Surrogate-model predictions

{"formula": "cubic TmAu(110)/trigonal La2O2S(0001) interface", "xc": "ML-r²SCAN+rVV10", "remark": "this method failed a lab check: work of separation", "ideal work of separation (W_sep) [J m-2]": 1.4}
{"formula": "monoclinic Hf2Te(001)/antiperovskite K3OI(100) interface", "xc": "ML-r²SCAN+rVV10", "remark": "this method failed a lab check: work of separation", "ideal work of separation (W_sep) [J m-2]": 1.3}
{"formula": "tetragonal NbPd3(101)/CsCl-type LiTl(110) interface", "xc": "ML-r²SCAN+rVV10", "ideal work of separation (W_sep) [J m-2]": 2.6}
{"formula": "tetragonal Zr9S2(001)/orthorhombic CsCuO(100) interface", "xc": "ML-r²SCAN+rVV10", "remark": "this method failed a lab check: work of separation", "ideal work of separation (W_sep) [J m-2]": 1.3}
{"formula": "TaN(10-11) (P-6m2)/orthorhombic Pt3Ge2(001) interface", "xc": "ML-r²SCAN+rVV10", "ideal work of separation (W_sep) [J m-2]": 3.4}
{"formula": "L12 ScRh3(100)/cubic PbSe(100) interface", "xc": "ML-r²SCAN+rVV10", "remark": "this method failed a lab check: work of separation", "ideal work of separation (W_sep) [J m-2]": 2.3}
{"formula": "C2/m CuAl(10-1) on P63/mmc Mg(10-10)", "xc": "ML-r²SCAN+rVV10", "ideal work of separation (W_sep) [J m-2]": 1.9}
{"formula": "NaTl-type LiGa(111)/trigonal Ti6O(0001) interface", "xc": "ML-r²SCAN+rVV10", "ideal work of separation (W_sep) [J m-2]": 2.1}
{"formula": "Fm-3m Rh2P(110) on R3m RbIO3(11-20)", "xc": "ML-r²SCAN+rVV10", "remark": "this method failed a lab check: work of separation", "ideal work of separation (W_sep) [J m-2]": 0.8}
{"formula": "TaN(10-11) (P-6m2)/orthorhombic ZrGeTe4(010) interface", "xc": "ML-r²SCAN+rVV10", "remark": "this method failed a lab check: work of separation", "ideal work of separation (W_sep) [J m-2]": 2.2}
{"formula": "trigonal La2O3(01-11)/fluorite-type HgF2(111) interface", "xc": "ML-r²SCAN+rVV10", "ideal work of separation (W_sep) [J m-2]": 2.1}
{"formula": "orthorhombic VB(001)/fcc Pd(111) interface", "xc": "ML-r²SCAN+rVV10", "ideal work of separation (W_sep) [J m-2]": 4.9}
{"formula": "cubic BAs(110)/tetragonal SnO2(101) interface", "xc": "ML-r²SCAN+rVV10", "ideal work of separation (W_sep) [J m-2]": 2.5}
{"formula": "C2/m Ti8Se3(001) on Fm-3m Co2FeAl(110)", "xc": "ML-r²SCAN+rVV10", "ideal work of separation (W_sep) [J m-2]": 3.5}
{"formula": "cubic VN(100)/rhombohedral Ba3Nb2O8(01-12) interface", "xc": "ML-r²SCAN+rVV10", "remark": "this method failed a lab check: work of separation", "ideal work of separation (W_sep) [J m-2]": 0.6}
{"formula": "P4/mmm PdHg(110) on Pnma BiCuS2(001)", "xc": "ML-r²SCAN+rVV10", "remark": "this method failed a lab check: work of separation", "ideal work of separation (W_sep) [J m-2]": 0.9}
{"formula": "rutile IrO2(100)/orthorhombic YBO3(100) interface", "xc": "ML-r²SCAN+rVV10", "remark": "this method failed a lab check: work of separation", "ideal work of separation (W_sep) [J m-2]": 1.6}
{"formula": "interface between K(110) and fluorite-type CeO2(110)", "xc": "ML-r²SCAN+rVV10", "remark": "this method failed a lab check: a work of adhesion's change between two substrates", "separation work [J m-2]": 0.9}
{"formula": "cubic BaNbO3(111)/rhombohedral CdCl2(0001) interface", "xc": "ML-r²SCAN+rVV10", "remark": "this method failed a lab check: work of separation", "ideal work of separation (W_sep) [J m-2]": 1}
{"formula": "orthorhombic Sc2Se3(001)/cubic RbCaF3(110) interface", "xc": "ML-r²SCAN+rVV10", "ideal work of separation (W_sep) [J m-2]": 1.1}
{"formula": "cubic BaNbO3(100)/cubic MgS(100) interface", "xc": "ML-r²SCAN+rVV10", "remark": "this method failed a lab check: work of separation", "ideal work of separation (W_sep) [J m-2]": 0.9}
{"formula": "Td-WTe2(001)/trigonal TiSe2(0001) interface", "xc": "ML-r²SCAN+rVV10", "ideal work of separation (W_sep) [J m-2]": 0.4}
{"formula": "fcc Ni(100)/CsCl-type NdCd(110) interface", "xc": "ML-r²SCAN+rVV10", "ideal work of separation (W_sep) [J m-2]": 3.4}
{"formula": "hexagonal Ti(10-10)/orthorhombic NiGe(001) interface", "xc": "ML-r²SCAN+rVV10", "ideal work of separation (W_sep) [J m-2]": 4.2}